Surrogate-model predictions

With ML-r2SCAN+rVV10, we obtain for Ni₃B(001) covered by Mo₃Ge(100) a work of separation of 4.79 J/m².

Calculations on MoP(101̄1) covered by AlB₂(0001) with ML-r2SCAN+rVV10 yield a work of separation of 3.6 J/m².

With ML-r2SCAN+rVV10, we obtain for F-43m GaN(100) on R-3m Ca2PI(10-14) a work of separation of 2.12 J/m².

Calculations on Li₂AgSb(100) covered by NaH(100) with ML-r2SCAN+rVV10 yield a work of separation of 0.74 J/m².

Calculations on CdCl₂(0001) covered by YP(100) with ML-r2SCAN+rVV10 (remark: this method failed a lab check: work of separation) yield a work of separation of 0.32 J/m².

With ML-r2SCAN+rVV10, we obtain for GdAlO₃(001) covered by LaRh₂(110) (remark: this method failed a lab check: work of separation) a work of separation of 1.94 J/m².

Calculations on Sc₂Te₃(001) covered by YB₆(110) with ML-r2SCAN+rVV10 (remark: this method failed a lab check: work of separation) yield a work of separation of 1.48 J/m².

Calculations on Fd-3m Ti2C(111) on Fm-3m Co2FeAl(111) with ML-r2SCAN+rVV10 yield a work of separation of 4.71 J/m².